Estimated by a model fitted to DFT

4H-SiC [P63mc], complex of B occupying one C site and the Sb-on-Si substitution at nearest-neighbour separation / ML-estimated HSE06 / charge-neutral pair binding energy 3.57 eV
monoclinic HfO2 [P21/c], N occupying one O site paired with one Lu atom in place of a host Hf atom at nearest-neighbour distance / ML-predicted HSE06 / association energy for Lu_Hf(-1) + N_O(+4) → Lu_Hf–N_O(+3) 1.2 eV
ZrO2 [P21/c], migration of interstitial N, monoclinic, charge -1 / ML-r2SCAN / migration barrier 1.88 eV